Formula, Symmetry, System, Theory, Half the trace of the surface stress tensor (tensile positive) [N/m]
tetragonal In2SbP, I-42d, (102)-oriented surface, ML-r²SCAN, 0.49
orthorhombic K2NaAlSb2, Cmce, (201)-oriented surface, ML-r2SCAN+rVV10, 0.17
tetragonal CrSi2, P4/mmm, (101)-oriented surface, ML-r²SCAN, 2.18
orthorhombic Ta11Mn5Cr4Ga3, Pnma, (100)-oriented surface, ML-r²SCAN, 2.46
monoclinic Ni2GeF8, C2/m, (010)-oriented surface, ML-r2SCAN+U, 0.58
LiBTe2, I-42d, (101) surface, ML-r2SCAN+rVV10, 0.66
Cu2NiSiO4, P2/m, (10-1) surface, ML-r²SCAN, 1.47
ScFeGe, Pmm2, (010) surface, ML-r²SCAN, 0.62